Approximate values from a learned model for materials that may not exist (not calculations).

## interface of InGaAs (In content 18.75%) with In0.4375Al0.0625Ga0.5P, pseudomorphic on GaAs(001)
ML-HSE06 + spin-orbit coupling results
remark: this method failed a lab check
conduction band offset E_c(In0.4375Al0.0625Ga0.5P) − E_c(In0.1875Ga0.8125As): 0.5 eV